Calculated results with some random noise added

Q: What does approximate HSE give for Sc incorporated on the Hf sublattice neighboring Zr incorporated on the Hf sublattice in monoclinic hafnium oxide?
A: The E_bind for Fermi level at the conduction band minimum (isolated defects minus complex) is -0.12 eV.